Machine-learning estimates, not calculations

Compound  Symmetry  System  Method  Remark  Result
4H-CSi  #186  pair made of Be in an interstitial position and a substitutional P impurity at the C site  ML-hybrid DFT (HSE06)  shallow levels aren't counted  (3+/+) level relative to the valence band maximum 1.39 eV
monoclinic HfO2  #14  pair made of a substitutional La impurity at the Hf site and a substitutional F impurity at the O site  estimated hybrid DFT (HSE06)  -  binding energy of the complex for F_O⁺ + La_Hf⁻ → (F_O–La_Hf)⁰ (energy released on pairing) 0.56 eV
m-O2Zr  -  pair made of a substitutional W impurity at the Zr site and a substitutional Sr impurity at the Zr site  ML-hybrid DFT (HSE06)  -  binding energy of the complex for Sr_Zr²⁻ + W_Zr²⁺ → (Sr_Zr–W_Zr)⁰ (energy released on pairing) 1.13 eV
GaN  -  pair made of Ni in an interstitial position and a substitutional P impurity at the N site  ML-estimated hybrid DFT (HSE06)  -  binding energy of the complex for neutral pair from neutral constituents (energy released on pairing) 0.26 eV
sapphire (Al2O3)  -  pair made of a substitutional Fe impurity at the Al site and a substitutional Ca impurity at the Al site  surrogate hybrid DFT (HSE06)  shallow levels aren't counted  (2-/3-) level relative to the valence band maximum 7.89 eV
beta-Ga2O3  C2/m  Ti on Ga's site next to interstitial Mn  estimated hybrid DFT (HSE06)  -  binding energy of the complex for Ti_Ga⁺ + Mn_i³⁺ → (Ti_Ga–Mn_i)⁴⁺ (energy released on pairing) -1.09 eV
Si  -  pair made of K in an interstitial position and Cl in an interstitial position  surrogate hybrid DFT (HSE06)  -  binding energy of the complex for E_F at midgap (energy released on pairing) -0.02 eV
α-quartz O2Si  #154  Bi_i migration, q=+1  surrogate DFT (r2SCAN)  -  migration barrier 0.48 eV